According to ML-DFT (r2SCAN), K2Y2NbPO8F2 (C2/m) has a vibrational free energy (600 K) of -57 meV/atom.
According to ML-r2SCAN+rVV10, the zinc manganese telluride Zn4MnTe5 (#8) has a hydrostatic bulk modulus of 50 GPa.
According to ML-DFT (r2SCAN), La10Al2Te3S5 (#12) has a mean sound speed of 2.74 km/s.
According to ML-DFT (r2SCAN), the (0 0 1) surface plane of La2TeO6 (lanthanum orthotellurate) (#19) has a filled surface states above valence top of 0.370 eV.
According to ML-DFT (r2SCAN), LaErO3 (Pnma) (at 300 K) has a lattice thermal conductivity (c) of 2.19 W/(m K).
According to ML-DFT (r2SCAN), potassium electro-sodalite (K4Al3Si3O12) has a vibrational free energy (50 K) of 81.8 meV/atom.
According to ML-DFT (r2SCAN), the protactinium boride PaB5 (#216) has an elastic constant (C11) of 482 GPa.
According to ML-DFT (r2SCAN), MgGe2O6 (#175) has an isochoric specific heat at 298 K of 0.605 J/(g K).